Task: estimate the ML-r²SCAN result for PdSn deposited on 6H-SiC(0001).
Answer: interface energy 1.7 J m-2